A fitted model's guesses for materials that may not exist:

We ran ML-r²SCAN+rVV10 on Al4TeSe5 (P21212, no. 18) and found that its bulk modulus is 35.2 GPa.
When Al3Ti on top of Al2O3 is calculated with ML-DFT-r2SCAN (remark: a learned potential made the glass), the unrelaxed work of separation is 1.53 J/m².
When Np3Al3VAg2TeSe10 (P63, no. 173) (evaluated at temperature T = 300 K) is calculated with ML-DFT-r2SCAN, the isotopically pure lattice thermal conductivity is 0.90 W/(m K).
We ran ML-DFT-r2SCAN on Ni2Pd3Au (C222, no. 21) and found that its shear modulus is 55 GPa.
We ran ML-r²SCAN+rVV10 with HSE06 band edges on Ge2As2Te5 (0001) [P-3m1] contacted by Zr2InN (0001) [P63/mmc] (remark: this method failed a lab check) and found that its electron barrier is -0.04 eV.
When MgTa2O6 (R3, no. 146) is calculated with ML-r²SCANh, the static dielectric constant is 35.0.
When MgGd2O4 (P21/c, no. 14) is calculated with ML-DFT-r2SCAN, the estimated band gap is 4.22 eV.
We ran ML-DFT-r2SCAN on NbMoGaC (P-3m1, no. 164) and found that its estimated band gap is 0.00 eV.
We ran ML-DFT-r2SCAN on BaAgInF6 (P312, no. 149) (evaluated at temperature T = 300 K) and found that its isotopically pure lattice thermal conductivity is 1.09 W/(m K).
When a solid solution of gallium in aluminum at a temperature of 550 K is calculated with ML-DFT-r2SCAN, the free energy of segregation to grain boundaries is -0.23 eV.
When amorphous La37S37Al26 oxynitride with 20% N is calculated with ML-DFT-r2SCAN (remark: a learned potential made the glass), the formation energy is -2.71 eV/atom.
When RuAl (110) in contact with rock salt-structured SrO (001) is calculated with ML-r²SCAN+rVV10 with HSE06 band edges, the electron barrier is 2.09 eV.
We ran ML-DFT-r2SCAN on La2MoO6 (P21/c) and found that its mean linear thermal expansion at 300 K is 9.7 ppm/K.
When GaTa4Au4Se4 (F-43m, no. 216) is calculated with ML-r²SCAN+rVV10, the estimated band gap is 0.00 eV.
We ran ML-DFT-HSE06 on KMg3CrAu6S14(111) (P2, no. 3) (from the bulk band edges) and found that its ionization energy is 6.29 eV.
We ran ML-DFT-r2SCAN on Na4SnSe4 (P-421c, no. 114) and found that its static dielectric constant is 8.6.
We ran ML-DFT-r2SCAN on CrNb8 (Pm-3m) and found that its plasma frequency is 6.21 eV.
We ran ML-r²SCAN+rVV10 with HSE06 band edges on CuZn (110) in contact with SiO2 (001) (α-cristobalite type) and found that its electron barrier is 3.36 eV.
When a dilute Al impurity in bcc Nb is calculated with ML-DFT-r2SCAN, the heat of solution from its element is -0.75 eV.
When Cs3Sr2US6 (C2/m, no. 12) is calculated with ML-r²SCAN+rVV10, the estimated band gap is 1.51 eV.
When the (10-1) surface of Y2Zn3N4 (P21/m) is calculated with ML-r²SCAN+D4, the ionization energy is 3.71 eV.
We ran ML-DFT-r2SCAN on MgP4O11 (Cmce, no. 64) (evaluated at temperature T = 300 K) and found that its isotopically pure lattice thermal conductivity is 2.39 W/(m K).
We ran ML-r²SCAN+rVV10 on Cd2Ga2Te(01-15) (R-3m, no. 166) and found that its work function is 4.21 eV.
When HfN (100)/monolayer ZrS2 is calculated with ML-r²SCAN+rVV10 with HSE06 band edges (remark: this method failed a lab check), the electron barrier is 0.32 eV.